Values estimated by a neural network for known or invented materials (not first-principles results).

Calculations on Lu3Bi2Ga3O12 (space group I4_1/acd) with ML-r²SCAN yield an electronic permittivity by r2SCAN of 4.61.